Predictions of a model fitted to DFT for known or invented materials (not first-principles results).

| Compound | Symmetry | Method | Formation enthalpy [eV per atom] |
|---|---|---|---|
| Ga2SiSb2Te | P1 | ML-rev-vdW-DF2 | -0.07 |
| TlSeCl6 | R-3m | ML-r2SCAN meta-GGA | -0.62 |
| AlFeCo13I24 | P1 | ML-r2SCAN+U+rVV10 | -0.29 |
| Cs4UMnF12 | P4/n | ML-r2SCAN+U | -3.36 |